Estimates, from a fitted model

# ML-estimated elastic stiffness constant C44 [GPa]; ML-estimated formation energy [eV/at.]; ML-estimated highest phonon frequency [cm⁻¹]
Y0.8Nd0.2 22 -0.06 150
TiZrW 43 -0.05 260
Ga2Ti 73 -0.44 280
Pd2LuB2C 49 -0.52 1200
V0.62Ti0.38 34 -0.03 300
Co0.94O0.98Se0.02 75 -1.27 400
Zn0.74Fe0.1656Cr0.0144Mg0.08Al1.99O4 140 -3.06 810
SrBr0.04Cl0.96F 29 -3.60 320
Mg0.99Mn0.01O2H2 (P-3m1) 22 -1.91 4000
Al0.8Co6.32Mo0.0088W0.8712 160 -0.09 310
Mg0.9Cu0.1O 130 -2.86 590
Fe0.84Ni0.16 100 0.00 310
Mg0.42Fe0.58O 80 -2.16 530
SbAg 11 0.02 140
Fe0.943Se0.15Te0.85 20 -0.17 260
F2 1.7 -0.22 1100